Estimates from a network trained on simulations (not simulated directly).

ML-r2SCAN run on Tm2Ag2Te2S7 (#62) finished: electronic polarizability = 52.5 Å³ per formula unit
ML-HSE06 run on Ca2La2O5 (#62) finished: electronic polarizability = 16.4 Å³ per formula unit
ML-r2SCAN+U and HSE06 run on Hf3V3O2F10 (#7) finished: electronic polarizability = 26.0 Å³ per formula unit
ML-r2SCAN+U and HSE06 run on MgMoF5 (#15) finished: electronic polarizability = 6.48 Å³ per formula unit
ML-HSE06 run on AsSbO3 (P-31c) finished: electronic polarizability = 9.7 Å³ per formula unit
ML-r2SCAN and r2SCAN+rVV10 run on KHoSe2 (#166) finished: electronic polarizability = 15.2 Å³ per formula unit
ML-HSE06 run on BaNb2O4 (#57) finished: electronic polarizability = 16.2 Å³ per formula unit
ML-r2SCAN run on Al2PtO4 (#88) finished: electronic polarizability = 9.5 Å³ per formula unit
ML-r2SCAN run on RbYP4O12 (#4) finished: electronic polarizability = 20.3 Å³ per formula unit
ML-r2SCAN run on Dy2Mg2Sn2O9 (#5) finished: electronic polarizability = 21.1 Å³ per formula unit
ML-r2SCAN run on Ba2NdBiO6 (#12) finished: electronic polarizability = 21.0 Å³ per formula unit
ML-r2SCAN and r2SCAN+rVV10 run on Pb3Ge2Se6 (#167) finished: electronic polarizability = 63.7 Å³ per formula unit
ML-PBEsol+U run on ClFeF4 (#36) finished: electronic polarizability = 9.0 Å³ per formula unit
ML-HSE06 run on PtMnO3 (#148) finished: electronic polarizability = 8.8 Å³ per formula unit
ML-r2SCAN+U run on CoTiO3 (#167) finished: electronic polarizability = 7.1 Å³ per formula unit
ML-HSE06 run on Y2FeAsO6 (P21/c) finished: electronic polarizability = 15.9 Å³ per formula unit
ML-r2SCAN and HSE06 run on BaAl2O4 (#74) finished: electronic polarizability = 8.9 Å³ per formula unit
ML-HSE06 run on SrIn2O4 (Pnma) finished: electronic polarizability = 11.0 Å³ per formula unit
ML-HSE06 run on Cd3Mn9O16 (#115) finished: electronic polarizability = 41.7 Å³ per formula unit
ML-HSE06 run on CoGaAlS4 (#76) finished: electronic polarizability = 20.1 Å³ per formula unit
ML-HSE06 run on Al3OF5 (C2/m) finished: electronic polarizability = 7.5 Å³ per formula unit
ML-HSE06 run on NpCl2F2 (#2) finished: electronic polarizability = 10.7 Å³ per formula unit
ML-r2SCAN run on LiYbO2 (#166) finished: electronic polarizability = 5.28 Å³ per formula unit
ML-HSE06 run on K2In2B2P4O16(OH)2 (#2) finished: electronic polarizability = 14.5 Å³ per formula unit
ML-r2SCAN run on BeYAgO3 (#11) finished: electronic polarizability = 9.8 Å³ per formula unit
ML-r2SCAN run on Ca9La2Sc4C9O36 (#2) finished: electronic polarizability = 54.9 Å³ per formula unit
ML-HSE06 run on Na2NbO3Br (#63) finished: electronic polarizability = 12.0 Å³ per formula unit
ML-r2SCAN run on ScGaO3 (Pnma) finished: electronic polarizability = 6.33 Å³ per formula unit
ML-r2SCAN and r2SCAN+rVV10 run on In2Hg3Ge3Te2S3 (#148) finished: electronic polarizability = 58.8 Å³ per formula unit
ML-HSE06 run on SiH5CN4O4F4 (#14) finished: electronic polarizability = 13.2 Å³ per formula unit
ML-HSE06 run on KFeO(CO3) (#14) finished: electronic polarizability = 9.0 Å³ per formula unit
ML-HSE06 run on CuAuB2Se4 (I-4) finished: electronic polarizability = 24.5 Å³ per formula unit